Estimated by a model fitted to DFT

Compound & Symmetry & System & Functional & Remark & Result \\
\hline
4H-SiC & P63mc & interstitial Fe beside B in place of one C atom & ML-predicted HSE06 & - & binding energy (positive if they attract) (between neutral defects) 2.6 eV \\
monoclinic HfO2 & - & 1NN complex of interstitial Co with an interstitial Li atom & ML-predicted HSE06 & - & energy lowering upon pairing, Co_i(+1) + Li_i(+1) → Co_i–Li_i(+2) -0.07 eV \\
theta-Al2O3 & - & nearest-neighbour configuration of an extra Mn atom between lattice sites and the Ga_Al substitutional defect & ML-predicted HSE06 & shallow levels aren't counted & (+2/+1) level measured from the valence band maximum 2.77 eV \\